Machine-learning estimates, not calculations

Formula, Case, Theory, Remark, Charge-state transition level (0/+1) referenced to the VBM [eV]
monoclinic HfO2, La-F pair (La_{Hf}–F_{i}), ML-estimated DFT-HSE06, shallow levels aren't counted, 0.41